Surrogate-model predictions

{"compound": "Au(110)/Cu2S(100)", "method": "surrogate r2SCAN+rVV10", "remark": "this method failed a lab check: work of separation", "work of separation [J/m²]": 1.2}
{"compound": "Im-3m Cr(110) on Pnma BaH2(100)", "method": "surrogate r2SCAN+rVV10", "remark": "this method failed a lab check: work of separation", "work of separation [J/m²]": 1.5}
{"compound": "AlN(0001)A/SnSe(100) [Pnma]", "method": "surrogate r2SCAN+rVV10", "work of separation [J/m²]": 1.6}
{"compound": "P-3m1 MgBe2N2(0001) on P3121 BaZnO2(0001)", "method": "surrogate r2SCAN+rVV10", "work of separation [J/m²]": 0.8}
{"compound": "Zn(0001)/Bi2Ru2O7(111)", "method": "surrogate r2SCAN+rVV10", "work of separation [J/m²]": 1.3}
{"compound": "Pnma Ca3SiO(100) on Fm-3m RbCl(110)", "method": "surrogate r2SCAN+rVV10", "work of separation [J/m²]": 0.5}
{"compound": "NbAs(001)/SrPd5(10-10)", "method": "surrogate r2SCAN+rVV10", "work of separation [J/m²]": 4.6}
{"compound": "Hf5Te4(100)/SiC2N4(110)", "method": "surrogate r2SCAN+rVV10", "remark": "this method failed a lab check: work of separation", "work of separation [J/m²]": 0.8}
{"compound": "AgTaF6(001)/Ca2ZnN2(001)", "method": "surrogate r2SCAN+rVV10", "work of separation [J/m²]": 1.2}
{"compound": "Ru2B3(10-10)/Na3OCl(110)", "method": "surrogate r2SCAN+rVV10", "remark": "this method failed a lab check: work of separation", "work of separation [J/m²]": 0.9}
{"compound": "TaRuSb(110)/cubic CdS(110)", "method": "surrogate r2SCAN+rVV10", "work of separation [J/m²]": 1.9}
{"compound": "Ce(111)/aluminium diboride-type YB2(10−11) interface", "method": "surrogate r2SCAN+rVV10", "remark": "this method has passed no lab check, and failed one on pairs that react", "work of separation [J/m²]": 2.4}
{"compound": "Nb6C5(11-1)/Mo(110)", "method": "surrogate r2SCAN+rVV10", "work of separation [J/m²]": 4.1}
{"compound": "NiS(02-21)/V3B2(100)", "method": "surrogate r2SCAN+rVV10", "work of separation [J/m²]": 4.2}
{"compound": "ZnAl2Se4(100)/Sr4As2O(001)", "method": "surrogate r2SCAN+rVV10", "work of separation [J/m²]": 0.4}
{"compound": "I4/mcm CuAl2(101) on I4/mcm W5Si3(100)", "method": "surrogate r2SCAN+rVV10", "work of separation [J/m²]": 3.2}
{"compound": "Sr(001) on AlN(10−10) (wurtzite structure)", "method": "surrogate r2SCAN+rVV10", "remark": "this method failed its lab check", "work of separation [J/m²]": 1.4}
{"compound": "Cs(100)/MoSi2(001)", "method": "surrogate r2SCAN+rVV10", "work of separation [J/m²]": 0.8}
{"compound": "Gd2BiO2(001)/HfGe2(010)", "method": "surrogate r2SCAN+rVV10", "work of separation [J/m²]": 2.7}
{"compound": "Sr(10-10)/Li3P(10-10)", "method": "surrogate r2SCAN+rVV10", "remark": "this method failed a lab check: work of separation", "work of separation [J/m²]": 0.6}
{"compound": "Pbcn V2C(010) on Fm-3m Al(111)", "method": "surrogate r2SCAN+rVV10", "work of separation [J/m²]": 3.6}
{"compound": "RbCl(100)/AlP(110)", "method": "surrogate r2SCAN+rVV10", "work of separation [J/m²]": 0.3}
{"compound": "Au(111)/YAg(111)", "method": "surrogate r2SCAN+rVV10", "work of separation [J/m²]": 3.2}
{"compound": "Cmcm AgCuS(110) on I41/a BaMoO4(001)", "method": "surrogate r2SCAN+rVV10", "work of separation [J/m²]": 0.5}
{"compound": "F-43m ScNiSb(110) on Fm-3m CaSe(100)", "method": "surrogate r2SCAN+rVV10", "work of separation [J/m²]": 0.7}
{"compound": "NdTe(100)/hexagonal Co(10-10)", "method": "surrogate r2SCAN+rVV10", "work of separation [J/m²]": 2.1}
{"compound": "C2/m Hf2Te(001) on Fm-3m VN(100)", "method": "surrogate r2SCAN+rVV10", "work of separation [J/m²]": 1.5}
{"compound": "Fd-3m MgRh2O4(111) on P63mc AlN(0001)A", "method": "surrogate r2SCAN+rVV10", "work of separation [J/m²]": 4.1}
{"compound": "Pm-3m BaNbO3(111) on Fd-3m SrPd2(111)", "method": "surrogate r2SCAN+rVV10", "work of separation [J/m²]": 3.2}
{"compound": "V3Sb(111)/AlN(0001)A", "method": "surrogate r2SCAN+rVV10", "remark": "this method failed a lab check: work of separation", "work of separation [J/m²]": 3.7}
{"compound": "HoTl(110)/PbSb2O6(11-20)", "method": "surrogate r2SCAN+rVV10", "remark": "this method failed a lab check: work of separation", "work of separation [J/m²]": 3.5}
{"compound": "Nb5Se4(110)/InBi(001)", "method": "surrogate r2SCAN+rVV10", "work of separation [J/m²]": 0.6}